Machine-learning estimates, not calculations

## Fm-3m Ir(100) on Pm-3n Mo3Si(100)
estimated r²SCAN+rVV10 results
work of separation: 5.45 J/m²